Machine-learning estimates, not calculations

## bixbyite diindium trioxide in No. 206, diffusion of interstitial Ti, q=+2
ML-predicted r²SCAN results
migration barrier: 1.6 eV

## 4H-carborundum in No. 186, diffusion of interstitial Mn, q=0
estimated HSE results
migration barrier: 2.46 eV

## gallium monoarsenide, K_i-As_Ga complex
ML-HSE results
binding energy of the complex for neutral pair from neutral constituents (positive if bound): 0.37 eV

## monoclinic gallium sesquioxide, Nb_Ga-Be_Ga complex
ML-predicted HSE results
binding energy of the complex for Be_Ga^{-1} + Nb_Ga^{0} -> (Be_Ga-Nb_Ga)^{-1} (positive if bound): 0.15 eV

## zinc-blende SiGe in F-43m, C on Si's site next to N on Si's site, an ordered alloy
estimated HSE results
remark: shallow levels aren't counted
ε(0/-1) − Ev: 0.73 eV

## o-hafnium(IV) oxide in No. 29, Zr_Hf-Cu_Hf complex
estimated HSE results
binding energy of the complex for Cu_Hf^{0} + Zr_Hf^{0} -> (Cu_Hf-Zr_Hf)^{0} (positive if bound): 0.12 eV

## α-aluminum(III) oxide in No. 167, F_i-Zn_Al complex
surrogate HSE results
remark: shallow levels aren't counted
ε(+1/0) − Ev: 0.47 eV

## diamond cubic Si in Fd-3m, Pt on Si's site next to interstitial Co
surrogate HSE results
remark: shallow levels aren't counted
Ec − ε(+1/0): 0.66 eV

## HfZrO4 in Pc, C on O's site next to W on Zr's site, an ordered alloy
surrogate HSE results
binding energy of the complex for C_O^{+6} + W_Zr^{+2} -> (C_O-W_Zr)^{+8} (positive if bound): -0.99 eV

## hafnon (hafnium(IV) silicate), Hf_i-Cu_Si complex
ML-predicted HSE results
remark: shallow levels aren't counted
ε(-1/-2) − Ev: 6.59 eV

## indium gallium zinc oxide in No. 10, Mg_In-Li_Zn complex, alloy in an ordered configuration
ML-HSE results
binding energy of the complex for Li_Zn^{+1} + Mg_In^{0} -> (Li_Zn-Mg_In)^{+1} (positive if bound): 0.35 eV

## antiferrodistortive strontium titanium trioxide, P_Ti-Cd_Sr complex
surrogate HSE results
binding energy of the complex for Fermi level at the host's own trapped hole's level (positive if bound): 0.08 eV

## GeO2 in P42/mnm, S migration by the interstitial mechanism, rutile, charge 0
surrogate r²SCAN results
migration barrier: 0.8 eV

## zinc monoselenide, H_i-Co_i complex
surrogate HSE results
binding energy of the complex for Co_i^{+1} + H_i^{-1} -> (Co_i-H_i)^{0} (positive if bound): 0.94 eV

## beta-Si3N4 in P63/m, Hf on Si's site next to Li on Si's site
estimated HSE results
remark: shallow levels aren't counted
Ec − ε(-2/-3): 3.25 eV

## gallium mononitride, Si_N-Cl_N complex
ML-predicted HSE results
remark: shallow levels aren't counted
ε(+2/+1) − Ev: 0.71 eV